ML-DFT-r2SCAN predicts that HfNbAlGeIr<sub>4</sub> (No. 123) has a formation energy with spin-orbit coupling of -0.72 eV/atom.
ML-DFT-r2SCAN predicts that Sr<sub>2</sub>(CN<sub>2</sub>)F<sub>2</sub> (No. 164) (T/K = 300) has a lattice thermal diffusivity of 2.46 mm²/s.
ML-DFT-r2SCAN predicts that CaMg4Pd (Pmma) has a net magnetic moment of 0.000 μB/atom.
ML-r²SCAN+rVV10 predicts that a scandium dodecaboride (100) [Fm-3m]/Nb<sub>3</sub>Si<sub>2</sub>(100) [P4/mbm] stack has a contact potential of 1.67 eV.